Within ML-DFT-HSE06, ordered Cs0.5Rb0.5URhS3 (Cmcm, no. 63) is found to have a predicted energy gap of 0.12 eV.
SrY2Si2O7F2 (P-1, no. 2) was studied in ML-DFT-HSE06, where its predicted energy gap equals 7.00 eV.
Within ML-DFT-HSE06, Cs2Mg8GaP7 (Pbam, no. 55) is found to have a predicted energy gap of 1.94 eV.
Within ML-G0W0 with spin-orbit coupling, Li2CdSnSe4 (I-4, no. 82) is found to have a predicted energy gap of 2.85 eV.
CaTa2F12 (P21, no. 4) was studied in ML-DFT-HSE06, where its predicted energy gap equals 8.37 eV.
Within ML-DFT-HSE06, ordered GaSe0.5S0.5 (Pnma, no. 62) is found to have a predicted energy gap of 2.36 eV.
Within ML-DFT-HSE06, KCo(SO4)2 (P-1) is found to have a predicted energy gap of 2.58 eV.
HoMoO4Cl (P2) was studied in ML-DFT-HSE06 (remark: 4f levels left out), where its predicted energy gap equals 3.86 eV.